Surrogate-model predictions

Formula	Theory	Remark	Interfacial work of separation [J/m2]
Pm-3m NdHg(111) on P63/mmc Ti2InN(0001)	ML-r²SCAN+rVV10	-	2.89
film of W(110) [Pm-3n] on cubic LaMg(110)	ML-r²SCAN+rVV10	-	2.99
film of cubic PbTe(110) on cubic TiNiSn(110)	ML-r²SCAN+rVV10	-	1.58
film of cubic Mg2Si(110) on orthorhombic YScO3(001)	ML-r²SCAN+rVV10	-	1.62
film of cubic Ba3SnO(110) on monoclinic CoGe(001)	ML-r²SCAN+rVV10	-	1.75
film of cubic RhSi(100) on hexagonal WN(0001)	ML-r²SCAN+rVV10	-	4.44
Im-3m Na(110) on P-31m CaSb2O6(11-20)	ML-r²SCAN+rVV10	this method failed a lab check: work of separation	2.06
film of cubic YN(100) on rhombohedral Cs2O(0001)	ML-r²SCAN+rVV10	-	0.26
Cd(0001) on PbO(001) (litharge structure)	ML-r²SCAN+rVV10	this method failed a lab check: a work of adhesion's change between two substrates	0.42
film of hexagonal YGa2(0001) on monoclinic MoO2(010)	ML-r²SCAN+rVV10	-	3
film of orthorhombic ZrO2(110) on orthorhombic Sr3SiO(100)	ML-r²SCAN+rVV10	-	1.48
film of cubic Pb(100) on monoclinic Bi2O3(10-1)	ML-r²SCAN+rVV10	this method failed a lab check: work of separation	0.38
film of rhombohedral BaGeF6(01-12) on orthorhombic Si2CN4(100)	ML-r²SCAN+rVV10	-	0.68
film of cubic Al(111) on rhombohedral LiPb(10-11)	ML-r²SCAN+rVV10	-	1.08
Ibam Ba2ZnBi2(110) on R-3m RbHoS2(0001)	ML-r²SCAN+rVV10	-	0.66
film of cubic LiTl(111) on rhombohedral ZnSnF6(01-12)	ML-r²SCAN+rVV10	this method failed a lab check: work of separation	1.13
film of orthorhombic Ta5B6(010) on hexagonal TiB2(10-11)	ML-r²SCAN+rVV10	-	4.64
Ce(001) bonded to NiGe(210) (MnP type)	ML-r²SCAN+rVV10	this method has passed no lab check, and failed one on pairs that react	3.04
Pm-3m PrCd(111) on Fd-3m LaMg2(111)	ML-r²SCAN+rVV10	-	1.75
film of cubic HoMg(100) on tetragonal LaOBr(001)	ML-r²SCAN+rVV10	this method failed a lab check: work of separation	0.61
film of tetragonal CaGeN2(100) on rhombohedral TlBiTe2(01-12)	ML-r²SCAN+rVV10	-	1.14
film of monoclinic NbSb2(20-1) on tetragonal SrGa4(101)	ML-r²SCAN+rVV10	-	1.36
R-3m Bi(01-15) on Pbcn W2C(010)	ML-r²SCAN+rVV10	-	2.49
film of cubic Pd(111) on tetragonal MgF2(101)	ML-r²SCAN+rVV10	this method failed a lab check: work of separation	0.63
film of tetragonal Bi2OS2(001) on orthorhombic Sb2Se3(100)	ML-r²SCAN+rVV10	-	0.28
F-43m NdPdBi(110) on P3221 SiO2(10-11)	ML-r²SCAN+rVV10	-	2.19
film of cubic Co2FeSi(110) on tetragonal ZnF2(110)	ML-r²SCAN+rVV10	this method failed a lab check: work of separation	0.78
film of hexagonal AlTi4N3(0001) on hexagonal Zn(0001)	ML-r²SCAN+rVV10	-	3.34
Sr(001) bonded to Mo-terminated MoB2(0001) (rhombohedral MoB2 type)	ML-r²SCAN+rVV10	this method has passed no lab check, and failed one on pairs that react	1.81
film of trigonal Ti3O(10-10) on orthorhombic ZnO2H2(001)	ML-r²SCAN+rVV10	this method failed a lab check: work of separation	2.5
film of orthorhombic LaRh(010) on orthorhombic Bi2O2S(110)	ML-r²SCAN+rVV10	this method failed a lab check: work of separation	1.82
R-3m Bi(0001) on F-43m ZnS(110)	ML-r²SCAN+rVV10	this method failed a lab check: work of separation	0.33